Estimates for ideal, clean interfaces

Crystal, Method, Remark, Result
Zr-ended SrZrO₃(010) (orthorhombic perovskite structure)–RuAl(110) interface, ML-estimated r²SCAN+rVV10, this method failed a lab check: a work of adhesion's change between two substrates, interfacial cleavage energy 1.56 J/m^2
orthorhombic Mo₂C(111) on fcc Pd(111), ML-estimated r²SCAN+rVV10, -, work of separation (WoS) 4.21 J/m^2
orthorhombic Y₄C₅(010) on scheelite CaWO₄(112), ML-estimated r²SCAN+rVV10, this method failed a lab check: work of separation, work of separation (WoS) 1.48 J/m^2
β-Mn-type Mo₃Al₂C(100) on tetragonal SrWO₄(101), ML-estimated r²SCAN+rVV10, this method failed a lab check: work of separation, work of separation (WoS) 0.95 J/m^2
Fm-3m Ag(111) on I4/mmm Sr2ZnN2(110), ML-estimated r²SCAN+rVV10, this method failed a lab check: work of separation, work of separation (WoS) 1.05 J/m^2
ferroelectric orthorhombic ZrO₂(100) on β-TeO₃(011̄2), ML-estimated r²SCAN+rVV10, -, work of separation (WoS) 2.74 J/m^2
TiSi₂(010) [Fddd] on trigonal SrMg₂As₂(101̄1), ML-estimated r²SCAN+rVV10, this method failed a lab check: work of separation, work of separation (WoS) 1.12 J/m^2
F-43m AlAs(110) on P63/mmc BaAgSb(10-10), ML-estimated r²SCAN+rVV10, -, work of separation (WoS) 0.64 J/m^2
cubic HfRu(110) on tetragonal PtS(110), ML-estimated r²SCAN+rVV10, this method failed a lab check: work of separation, work of separation (WoS) 3.1 J/m^2
tetragonal PbTiO₃(100) on orthorhombic BaZnF₄(010), ML-estimated r²SCAN+rVV10, -, work of separation (WoS) 1.08 J/m^2
In(101) on Mo2B(101) (CuAl2 structure), ML-estimated r²SCAN+rVV10, "this method has passed no lab check, and failed one on pairs that react", interfacial cleavage energy 2.69 J/m^2
fcc Rh(111) on orthorhombic AuSn₄(001), ML-estimated r²SCAN+rVV10, -, work of separation (WoS) 2.68 J/m^2
cubic MgPd(110) on cubic SrN₂O₆(110), ML-estimated r²SCAN+rVV10, this method failed a lab check: work of separation, work of separation (WoS) 0.59 J/m^2
bcc Cs(111) on fluorite-type PtIn₂(111), ML-estimated r²SCAN+rVV10, -, work of separation (WoS) 0.8 J/m^2
cubic RuGe(110) on orthorhombic Ca₂SnO₄(101), ML-estimated r²SCAN+rVV10, -, work of separation (WoS) 1.25 J/m^2
hexagonal MgB₂(101̄1) on hexagonal Ru(0001), ML-estimated r²SCAN+rVV10, -, work of separation (WoS) 3.85 J/m^2
Pm-3m TiTc(100) on P-3m1 TiSe2(0001), ML-estimated r²SCAN+rVV10, -, work of separation (WoS) 2.21 J/m^2
tetragonal CsAgO(110) on hexagonal MoSe₂(0001), ML-estimated r²SCAN+rVV10, -, work of separation (WoS) 0.33 J/m^2
rhombohedral As(0001) on monoclinic MgGeO₃(111̄), ML-estimated r²SCAN+rVV10, this method failed a lab check: work of separation, work of separation (WoS) 0.49 J/m^2
hexagonal V₂AlC(0001) on C15 HfMo₂(111), ML-estimated r²SCAN+rVV10, -, work of separation (WoS) 5.36 J/m^2
tetragonal Ti₃Ge(110) on ferroelectric orthorhombic HfO₂(110), ML-estimated r²SCAN+rVV10, this method failed a lab check: work of separation, work of separation (WoS) 2.3 J/m^2
413 MAX phase AlTi₄N₃(0001) on zinc-blende BeTe(111)B, ML-estimated r²SCAN+rVV10, this method failed a lab check: work of separation, work of separation (WoS) 2.4 J/m^2
C49 ZrSi₂(021) on orthorhombic Sr₂Sn(001), ML-estimated r²SCAN+rVV10, this method failed a lab check: work of separation, work of separation (WoS) 1.46 J/m^2
Pm-3m Cu3Au(100) on Fm-3m TbTe(100), ML-estimated r²SCAN+rVV10, -, work of separation (WoS) 1.78 J/m^2
P4/mmm TaRu(101) on Fm-3m Co2FeAl(100), ML-estimated r²SCAN+rVV10, -, work of separation (WoS) 4.72 J/m^2
tetragonal Y₂BiO₂(101) on cubic SrO(100), ML-estimated r²SCAN+rVV10, this method failed a lab check: work of separation, work of separation (WoS) 1.1 J/m^2
Pm-3m MgPd(110) on P6/mmm BaAg5(11-21), ML-estimated r²SCAN+rVV10, -, work of separation (WoS) 1.79 J/m^2
hexagonal AuSn(101̄0) on orthorhombic PdGe(111), ML-estimated r²SCAN+rVV10, -, work of separation (WoS) 1.86 J/m^2
rhombohedral CsICl₂(101̄1) on cubic NbRuSb(110), ML-estimated r²SCAN+rVV10, -, work of separation (WoS) 2.16 J/m^2
Cmcm YSi(010) on Pm-3m ThRh3(111), ML-estimated r²SCAN+rVV10, -, work of separation (WoS) 2.77 J/m^2
A15 Cr₃Si(110) on fluorite-type PtIn₂(110), ML-estimated r²SCAN+rVV10, -, work of separation (WoS) 3.49 J/m^2
hexagonal WN(0001) on monoclinic CuAl(101̄), ML-estimated r²SCAN+rVV10, -, work of separation (WoS) 4.7 J/m^2